| Crystal | Symmetry | Theory | Remark | Largest atom-resolved magnetic moment [μ_B] |
|---|---|---|---|---|
| triclinic erbium manganese oxide (Er8Mn7O24) | P-1 | ML-r2SCAN+U | 4f moments left out | 3.45 |